# Machine-learning estimates for known or invented materials

intermetallic Zn2Pt9Be in P4/mmm; ML-r²SCAN; energy of formation -0.39 eV per atom